# Properties predicted by machine learning for real and hypothetical materials

ML-r²SCAN gives a neutral Zn vacancy defect (v_Zn) in Zn₃AgMg₂ (Fmmm, orthorhombic) (zinc-rich environment) an energy of formation of 0.63 eV.
ML-r²SCAN gives a neutral S vacancy defect (v_S) in AsS₂ (Fd3̄m, cubic) (sulfur-rich environment) an energy of formation of -0.13 eV.
ML-r²SCAN predicts that a neutral Ni vacancy in WNiRh (Ama2) (Ni-rich) has an energy of formation of 2.03 eV.
ML-DFT-LDA gives a neutral Pd vacancy defect (v_Pd) in Pd₂Nb (I4/mmm, tetragonal) (palladium-rich environment) an energy of formation of 2.20 eV.
ML-r²SCAN gives a neutral Te vacancy defect (v_Te) in Zr₈Te₇ (Fm3̄m, cubic) (tellurium-rich environment) an energy of formation of 3.37 eV.
ML-r²SCAN predicts that a neutral La vacancy in La3N2 (Amm2) (La-rich) has an energy of formation of 1.86 eV.
ML-r²SCAN predicts that a neutral C vacancy defect (v_C) in PdCo₃Fe₃MnC (P6̄m2, hexagonal) (carbon-rich environment) has an energy of formation of 0.35 eV.
ML-r²SCAN+rVV10 predicts that a neutral Au vacancy defect (v_Au) in Ge₂P₃AuSe₄S₆ (P1̄, triclinic) (gold-rich environment) has an energy of formation of 1.29 eV.
ML-r²SCAN predicts that a neutral Co vacancy defect (v_Co) in TiCoTlS₃ (P2₁/m, monoclinic) (cobalt-rich environment) has an energy of formation of 0.52 eV.
ML-r²SCAN predicts that a neutral Cu vacancy defect (v_Cu) in Cu₃Ni₃Sc₄ (P4/mmm, tetragonal) (copper-rich environment) has an energy of formation of 0.77 eV.
ML-r²SCAN+rVV10 predicts that a neutral S vacancy defect (v_S) in BaS (Cmcm, orthorhombic) (sulfur-rich environment) has an energy of formation of 4.94 eV.
ML-r²SCAN gives a neutral Sn vacancy defect (v_Sn) in Sn₂W₅N₄ (Immm, orthorhombic) (tin-rich environment) an energy of formation of 0.27 eV.